Estimated by a model fitted to DFT

formula, functional, remark, W_sep [J m-2]
Ta3Al2C(100) grown on Zr9S2(001), ML-r2SCAN+rVV10, -, 4.5
Ag(110) grown on TiCoSb(100), ML-r2SCAN+rVV10, this method failed a lab check: work of separation, 1.9
Ta2C(01−12) covered by Ba(110), ML-r2SCAN+rVV10, "this method has passed no lab check, and failed one on pairs that react", 1.8
Fm-3m Pd(100) on P21/c Pb2O3(10-2), ML-r2SCAN+rVV10, this method failed a lab check: work of separation, 1.6
TiAl3(001) grown on Zr3Si(100), ML-r2SCAN+rVV10, -, 3.3
TiB2(10-11) grown on Ir(111), ML-r2SCAN+rVV10, -, 4.7
Ima2 Sr2In2O5(100) on P4/nmm CaHBr(001), ML-r2SCAN+rVV10, -, 0.4
PbS(110) grown on SiO2(100) [P41212], ML-r2SCAN+rVV10, -, 1.8